Approximate values: calculated results with some random noise added.

When the Mg–B complex (Mg_Si–B_Si) in 4H-SiC (P6_3mc) (remark: B_Si–Mg_Si can rearrange into a lower defect) is treated with approximate r²SCAN, the E_rel (lowest found at r = 4.36 Å, q = -3, zero at the nearest pair) is -0.2 eV.
If you need the E_rel (lowest found at r = 4.67 Å, q = +1, zero at the nearest pair) for N on O's site next to a vacancy of O in cubic Y2O3 (Ia-3), approximate r²SCAN gives 0.42 eV.
Method: approximate r²SCAN; property: E_rel (lowest found at r = 4.54 Å, q = -1, zero at the nearest pair); structure: the Zr–Al complex (Zr_Hf–Al_Hf) in monoclinic HfO2; value: about 0.00 eV.
In this work, the E_rel (lowest found at r = 4.34 Å, q = -4, zero at the nearest pair) for N on O's site next to a vacancy of Al in rhombohedral LaAlO3 (R-3c) at the approximate r²SCAN level is about -0.7 eV.
Applied to the Y–N complex (Y_Hf–N_O) in zircon-type HfSiO4, approximate r²SCAN gives the E_rel (lowest found at r = 4.53 Å, q = -2, zero at the nearest pair) as -0.3 eV.
Estimated E_rel (lowest found at r = 3.79 Å, q = 0, zero at the nearest pair) for the Li–Cl complex (Li_Zn–Cl_O) in wurtzite ZnO (P6_3mc) (approximate r²SCAN): about 0.43 eV.
The short answer is that the approximate r²SCAN E_rel (lowest found at r = 3.9 Å, q = 0, zero at the nearest pair) for the O–Al complex (O_N–Al_Si) in sinoite (Si2N2O) is about 0.84 eV.
